Rough figures, taken from calculations and perturbed at random.

The approximate PBE0 prediction for the transition level ε(2+/+) measured from the VBM of Ge_Al-Ti_Al in AlN is 3.37 eV.
Q: What is the approximate HSE06 binding energy of the complex (neutral pair from neutral constituents, energy released on pairing) for P_Ge-Sn_Ge in Ge? A: 0.0 eV.
Q: What is the approximate HSE06 binding energy of the complex (neutral pair from neutral constituents, energy released on pairing) for Al_Hf-Sr_Hf in ferroelectric orthorhombic HfO2 (remark: the host may rearrange around Al_Hf–Sr_Hf(0))? A: 1.5 eV.
For the transition level ε(2−/3−) measured from the VBM of C_Si-v_Si in low quartz (SiO2) (remark: C_Si–v_Si(-2) has rearranged away from the named sites; the host may rearrange around C_Si–v_Si(-2); C_Si–v_Si(-2) may not be converged; C_Si–v_Si(-3) may not be converged; C_Si–v_Si can rearrange into a lower defect), approximate PBE0 yields about 6.10 eV.
